Rough figures, taken from calculations and perturbed at random

| Formula | Symmetry | System | Method | Remark | Result |
|---|---|---|---|---|---|
| 3C-SiC | - | B substituting for Si and C on the Si sublattice side by side | approximate HSE06 | - | complex binding energy with E_F at the conduction band's bottom 0.2 eV |
| wurtzite GaN | - | substitutional B on the Ga sublattice paired with Ca replacing a Ga atom | approximate HSE06 | - | fixed-charge binding energy (q = +1) 1.06 eV |
| monoclinic HfO2 | - | complex of a F_O substitution and In on the Hf site | approximate HSE06 | - | neutral-state association energy 5.63 eV |
| h-BN | - | Al on B's site next to O on N's site | approximate HSE06 | - | neutral complex dissociation energy 2.44 eV |
| diamond cubic Si | Fd-3m | single N atom replacing Si with the Pt_Si substitutional defect as its nearest neighbour | approximate HSE06 | - | neutral-state association energy 1.53 eV |
| α-Al2O3 | - | aluminum vacancy beside an yttrium atom occupying an aluminum site | approximate HSE06 | the host may rearrange around Y_Al–v_Al(+3); Y_Al–v_Al can rearrange into a lower defect; v_Al(+2) can rearrange into a lower defect; the host may rearrange around v_Al(+2); v_Al can rearrange into a lower defect | binding energy of the pair in charge state +3 0.6 eV |
| HfZrO4 | Pc | Al on Zr's site next to Y on Hf's site, an ordered alloy | approximate HSE06 | - | binding energy (positive if they attract) (between neutral defects) 0.99 eV |
| CaF2 | Fm-3m | complex of O at a F site and a H_i interstitial | approximate HSE06 | the host may rearrange around O_F(+1) | binding energy of the pair in charge state +2 0.22 eV |
| SiGe, ordered as zinc blende (the real alloy is random) | - | C on Si's site next to P on Ge's site | approximate HSE06 | C_Si–P_Ge(0) can rearrange into a lower defect; C_Si(0) can rearrange into a lower defect | fixed-charge binding energy for C_Si(0) + P_Ge(+1) + e⁻ → C_Si–P_Ge(0) 0.19 eV |
| β-Ga2O3 | - | substitutional Fe on the Ga sublattice paired with substitutional N on the O sublattice | approximate HSE06 | - | binding energy (positive if they attract) (Fe_Ga(0) + N_O(+1) → Fe_Ga–N_O(+1)) -0.1 eV |
| 2H-WSe2 | - | complex of N in place of one Se atom and P on the Se site | approximate HSE06 | - | binding energy for all-neutral constituents -0.01 eV |
| wurtzite AlN | P63mc | Hf_Al-N_i pair | approximate HSE06 | - | binding energy (positive if they attract) (Hf_Al(+1) + N_i(0) → Hf_Al–N_i(+1)) 1.35 eV |
| Si2N2O | Cmc21 | B_Si-B_Si pair | approximate HSE06 | - | binding energy of the complex formed via B_Si(-1) + B_Si(0) → B_Si–B_Si(-1) 0.65 eV |
| crystalline InGaZnO4, with Ga and Zn ordered in rows | - | missing O atom beside Si on the Ga site | approximate HSE06 | - | charge-neutral pair binding energy 0.17 eV |
| zinc-blende GaP | F-43m | S_P-V_Ga complex | approximate HSE06 | v_Ga can rearrange into a lower defect | energy gain upon S_P(+1) + v_Ga(-1) → S_P–v_Ga(0) 1.57 eV |
| cubic Sc2O3 | Ia-3 | complex of a N atom occupying an O site and the Sc vacancy | approximate HSE06 | - | pair binding energy (N_O(0) + v_Sc(-3) → N_O–v_Sc(-3)) 0.4 eV |
| zinc-blende ZnTe | - | aluminum atom occupying a zinc site next to chlorine in place of one tellurium atom | approximate HSE06 | Al_Zn–Cl_Te(-2) can rearrange into a lower defect; the host may rearrange around Al_Zn–Cl_Te(-2); Al_Zn–Cl_Te can rearrange into a lower defect; the host may rearrange around Cl_Te(-1) | binding energy (positive if they attract) (Fermi level at the conduction band's bottom) 0.54 eV |
| germanium | - | C in place of one Ge atom beside an As_Ge substitution | approximate HSE06 | - | binding energy (positive if they attract) (As_Ge(+1) + C_Ge(0) + 2 e⁻ → As_Ge–C_Ge(-1)) -0.33 eV |
| tetragonal rutile SnO2 | - | Ga_Sn substitutional defect and N occupying one O site side by side | approximate HSE06 | - | binding energy (positive if they attract) (Fermi level at the conduction band's bottom) -0.01 eV |
| monoclinic ZrO2 | - | vacancy of O next to a vacancy of O | approximate HSE06 | - | binding energy with pair and constituents neutral 0.23 eV |
| 2H-MoS2 | P63/mmc | Ta on Mo's site next to a vacancy of S | approximate HSE06 | - | binding energy of the pair in charge state -2 -0.39 eV |
| zinc-blende GaAs | - | In_Ga substitutional defect directly beside the As vacancy | approximate HSE06 | v_As can rearrange into a lower defect | binding energy (positive if they attract) (In_Ga(0) + v_As(-1) + e⁻ → In_Ga–v_As(-2)) 0.67 eV |
| tetragonal SrTiO3 | I4/mcm | interstitial H next to interstitial H | approximate HSE06 | sensitive to the host's soft mode; the perfect host can distort, which the reference lacks | charge-conserving binding energy for H_i(+1) + H_i(+1) → H_i–H_i(+2) 0.05 eV |
| quartz-type GeO2 | - | P_Ge-H_i pair | approximate HSE06 | - | binding energy of the pair in charge state +2 -0.58 eV |
| B4 ZnO | - | nearest-neighbor pair of interstitial H and F replacing an O atom | approximate HSE06 | - | fixed-charge binding energy (q = 0) -0.38 eV |
| diamond | - | one As atom in place of a host C atom with Al substituting for C as its nearest neighbour | approximate HSE06 | - | binding energy for E_F pinned at the conduction band's bottom -0.97 eV |
| rhombohedral LaAlO3 | - | one F atom in place of a host O atom adjacent to Sr at a site normally held by La | approximate HSE06 | - | binding energy (positive if they attract) (F_O(+1) + Sr_La(-1) → F_O–Sr_La(0)) 0.56 eV |
| In0.5Ga0.5As, with In and Ga in alternate (001) planes (the real alloy is mostly random) | - | substitutional Si on the Ga sublattice paired with a H_i interstitial | approximate HSE06 | - | neutral binding energy 0.41 eV |
| zinc-blende AlAs | - | Si on Al's site next to interstitial H | approximate HSE06 | - | neutral binding energy 2.08 eV |
| wurtzite BeO | P63mc | V_Be vacancy beside substitutional boron on the beryllium sublattice | approximate HSE06 | - | binding energy of the +1 complex 0.92 eV |
| α-SnO | - | single O vacancy and Y occupying one Sn site side by side | approximate HSE06 | Y_Sn–v_O(+1) has rearranged away from the named sites | energy lowering upon pairing, Y_Sn(+1) + v_O(0) → Y_Sn–v_O(+1) 0.34 eV |
| hafnon, HfSiO4 | - | La atom occupying a Hf site paired with La on the Hf site | approximate HSE06 | - | energy released by the reaction La_Hf(-1) + La_Hf(0) → La_Hf–La_Hf(-1) 0.56 eV |